{"formula": "orthorhombic TiHf5SnTe", "sg": "Pmm2, No. 25", "xc": "ML-r2SCAN+rVV10", "E_coh [eV/atom]": 5.92}
{"formula": "tetragonal SrRuGeSi2", "sg": "I4mm, No. 107", "xc": "ML-r2SCAN", "T_vis of a 10 nm film [%]": 31.2}
{"formula": "cubic Ba2RhCuAl6", "sg": "Fm-3m, No. 225", "xc": "ML-r2SCAN", "electronic density of states at the Fermi level N(EF) [per eV per atom]": 0.269}
{"formula": "amorphous AlSiNaOx (Al:Si:Na = 54:29:17)", "xc": "ML-r2SCAN with HSE06's shift", "remark": "a learned potential made the glass; this method failed a lab check", "refractive index (633 nm)": 1.553}
{"formula": "ScHgBeGe3N", "sg": "Cmcm", "xc": "ML-r2SCAN", "E_coh [eV/atom]": 3.94}
{"formula": "amorphous In–Ge–Te–Se (8 at.% In, 44 at.% Ge, 32 at.% Te and 16 at.% Se)", "xc": "ML-r2SCAN+rVV10", "remark": "a learned potential made the glass", "average bond length d_avg [angstrom]": 2.668}
{"formula": "monoclinic Mg2ZnAu6", "sg": "C2/m, No. 12", "xc": "ML-r2SCAN", "ρ·λ [×10⁻¹⁶ Ω m²]": 12.2}
{"formula": "N-terminated TaN(0001) (tungsten carbide type) covered by La(111)", "xc": "ML-r2SCAN+rVV10", "remark": "this method failed a lab check", "metal–substrate work of adhesion Wa (not exceeding 2σ_metal) [J m-2]": 1.66}
{"formula": "hexagonal Cs6AlAgTe2O3", "sg": "P63/mmc, No. 194", "xc": "ML-r2SCAN shifted to the HSE06 gap", "E_onset (direct absorption, α = 1/μm) [eV]": 2.98}
{"formula": "tetragonal Si4Pd5Zn", "sg": "P4/mmm, No. 123", "xc": "ML-r2SCAN", "wavelength of the reflectance dip [nm]": 506}
{"formula": "LaCO2N", "sg": "Pnma", "case": "at 300 K", "xc": "ML-r2SCAN", "percentage contribution of tunneling to thermal conductivity": 12.5}
{"formula": "Ra2LaMnZnAtO12", "sg": "P-1", "xc": "ML-r2SCAN", "spin-orbit-corrected formation energy per atom [eV/atom]": -1.76}
{"formula": "rhombohedral FrPaAs2", "sg": "R-3m, No. 166", "xc": "ML-r2SCAN+rVV10", "energy offset of the second conduction band from the first [eV]": 0.14}
{"formula": "monoclinic Li2Hf3B2RuC6", "sg": "Pm, No. 6", "xc": "ML-r2SCAN", "ε2 at 0.75 eV excluding the intraband (Drude) term": 15.5}
{"formula": "tetragonal CaY5Ni2N6", "sg": "P4mm, No. 99", "xc": "ML-r2SCAN", "C12 [GPa]": 91}
{"formula": "tetragonal Fr2AmO4", "sg": "I4/mmm, No. 139", "xc": "ML-r2SCAN", "energy offset between the first and second valence bands [eV]": 0.356}